The material of interest, Y5Si3B, has an ML-estimated linear expansion coefficient of 11.0 10⁻⁶ K⁻¹. Property summary for Si2MnMoO7: ML-estimated CTE, 3.7 10⁻⁶/K. The standard ML-estimated linear expansion coefficient of ErAsO4 is 5.2 10⁻⁶ K⁻¹.